Surrogate-model predictions for known or invented materials (not calculations).

BaTiO3/SrHfxSn1−xO3 (x = 0.75) on SrTiO3(001) / an ML model of a dielectric-dependent hybrid+SOC (remark: this method failed a lab check) / hole barrier from the first layer into the second 1.0 eV
monoclinic Cr5S8 (C2/m), S and Cr on each other's sites, charge: 0 / ML-r2SCAN+rVV10 / energy to exchange two nearby atoms 4.8 eV
orthorhombic CaO9S2SeSr2 (Cmce) / ML-r2SCAN+rVV10 / shear modulus 31 GPa
film of Pd7Se4(010) on LaGaO3(110) / ML-r2SCAN+rVV10 (remark: this method failed a lab check) / work of separation 1.2 J/m²